Properties predicted by machine learning for real and hypothetical materials.

When La15W5N19 (space group P4/m) is calculated with ML-r²SCAN, the bulk modulus is 150 GPa.
We ran ML-r2SCAN with HSE06 band edges on ScNi₅ deposited on AlAs (001) (remark: this method failed a lab check) and found that its electron barrier is 0.73 eV.
When Sr₃Sn₂GeTe₆ (011̄4) (space group #164) is calculated with ML-r2SCAN+rVV10, the ionization potential is 4.22 eV.
We ran ML-r²SCAN on La₈Co₂Ru (space group #12) and found that its estimated band gap is 0.00 eV.